ML-r²SCAN+rVV10 predicts that triclinic O3Se5 (P-1, No. 2) has a theoretical density of 4.2 g/cm^3.